Machine-learning estimates, not calculations

4H-SiC (space group P63mc), Nb on C's site next to Si on C's site; estimated HSE06 (remark: shallow levels aren't counted); transition level above valence band (+1/0): 2.48 eV
m-HfO2, interstitial Be next to interstitial N; estimated HSE06; binding energy of the pair in charge state +4: -0.63 eV